Surrogate-model predictions

When a Ga vacancy next to an extra, interstitial Ni atom in wurtzite GaN in P63mc is calculated with estimated HSE06 (remark: shallow levels aren't counted), the -1/-2 ionization level above the VBM is 2.66 eV.